Surrogate-model predictions

Within ML-r2SCAN+rVV10, Im-3m Ir3Ge7(100) on Fm-3m TaN(100) is found to have a work of separation of 2.18 J/m².